Predictions of a model fitted to DFT (not first-principles results):

When rhombohedral Sc8Ge3PS4 (R-3m) is calculated with ML-r2SCAN+rVV10, quasi-harmonic to first order, the α_V/3 at 300 K (r2SCAN) is 10.8 ×10⁻⁶ K⁻¹.

When orthorhombic Y4VZnSn5 (Amm2) is calculated with ML-r²SCAN, the average linear thermal expansion coefficient at 300 K is 13.1 ×10⁻⁶ K⁻¹.

We ran ML-r²SCAN on tetragonal Th5Si3 (I4/mcm) and found that its average linear thermal expansion coefficient at 300 K is 8.8 ×10⁻⁶ K⁻¹.

We ran ML-r²SCAN on monoclinic Ca3La2ZnBi6O16 (P2_1/m) and found that its average linear thermal expansion coefficient at 300 K is 8.6 ×10⁻⁶ K⁻¹.

When cubic Ca3P2 (Ia-3) is calculated with ML-r²SCAN, the average linear thermal expansion coefficient at 300 K is 9.7 ×10⁻⁶ K⁻¹.

When Ti2SnO5 (P21/m) is calculated with ML-r2SCAN+U, the average linear thermal expansion coefficient at 300 K is 9.3 ×10⁻⁶ K⁻¹.

We ran ML-r2SCAN, quasi-harmonic to first order on monoclinic Cs2TiC2N (P2/m) and found that its α_V/3 at 300 K (r2SCAN) is 17.8 ×10⁻⁶ K⁻¹.

We ran ML-r2SCAN, quasi-harmonic to first order on triclinic YMg2Zr2AlN6 (P1) and found that its α_V/3 at 300 K (r2SCAN) is 8.4 ×10⁻⁶ K⁻¹.